| Crystal | Functional | Remark | Estimated optical band gap (Tauc) [eV] |
|---|---|---|---|
| amorphous Ta$_{0.51}$Al$_{0.22}$Zr$_{0.17}$Hf$_{0.1}$O$_{2.145}$ | ML-r²SCAN with HSE06's shift | a learned potential made the glass; this method failed a lab check | 4.84 |